## cubic indium monoantimonide [F-43m], titanium-for-indium substitution (TiIn)
ML-DD-RSH-CAM results
remark: further charges may be stable
acceptor ionization energy (-/0): 0.4 eV

## YGa7N8 [Cm], N vacancy
ML-HSE06 results
remark: further charges may be stable
acceptor ionization energy (-/0): 2.9 eV

## RbMgAlP2 [P2/c], N on P's site
ML-r2SCAN with HSE06 band edges results
remark: further charges may be stable
acceptor ionization energy (-/0): 2.5 eV

## monoclinic silicon(IV) oxide [Cc], sulfur-for-oxygen substitution (SO)
ML-HSE06 results
remark: further charges may be stable
acceptor ionization energy (-/0): 7.2 eV

## tetragonal Ba2CBi [I-42d], carbon interstitial (C_{i})
ML-r2SCAN with HSE06 band edges results
remark: further charges may be stable
acceptor ionization energy (-/0): 0.8 eV

## orthorhombic gold sesquioxide [Fdd2], nitrogen-for-oxygen substitution (NO)
ML-DD-RSH-CAM results
remark: further charges may be stable
acceptor ionization energy (-/0): 2.4 eV

## tetragonal BaCuSeF [P4/nmm], vacancy on the fluorine sublattice (VF)
ML-DD-RSH-CAM results
remark: further charges may be stable
acceptor ionization energy (-/0): 3.2 eV

## tetragonal YSbO4 [I4_1/a], vacancy on the antimony sublattice (VSb)
ML-HSE06 results
remark: further charges may be stable
acceptor ionization energy (-/0): 2.5 eV

## monoclinic AgCdInSe3 [Cm], arsenic-for-selenium substitution (AsSe)
ML-DD-RSH-CAM results
remark: further charges may be stable
acceptor ionization energy (-/0): 0.6 eV

## monoclinic C6I3Cl2OAl [P2_1/c], vacancy on the iodine sublattice (VI)
ML-r2SCAN+rVV10 with HSE06 band edges results
remark: further charges may be stable
acceptor ionization energy (-/0): 2.4 eV

## hexagonal Y3CuGeS7 [P6_3], antimony-for-germanium substitution (SbGe)
ML-r2SCAN with HSE06 band edges results
remark: further charges may be stable
acceptor ionization energy (-/0): 1.7 eV

## monoclinic Tl2AgUSe4 [P2/m], vacancy on the uranium sublattice (VU)
ML-HSE06 results
remark: further charges may be stable
acceptor ionization energy (-/0): 0.1 eV

## monoclinic silver fluorosulfonate [P2_1], nitrogen-for-oxygen substitution (NO)
ML-HSE06 results
remark: further charges may be stable
acceptor ionization energy (-/0): 1.7 eV

## orthorhombic sodium monophosphide [P2_12_12_1], oxygen-for-phosphorus substitution (OP)
ML-HSE06 results
remark: further charges may be stable
acceptor ionization energy (-/0): 0.8 eV

## tetragonal zinc diarsenide [I4_122], silicon-for-arsenic substitution (SiAs)
ML-DD-RSH-CAM results
remark: further charges may be stable
acceptor ionization energy (-/0): 0.1 eV

## monoclinic CaMg3Te4 [P2_1], tin-for-tellurium substitution (SnTe)
ML-r2SCAN with HSE06 band edges results
remark: further charges may be stable
acceptor ionization energy (-/0): 1.8 eV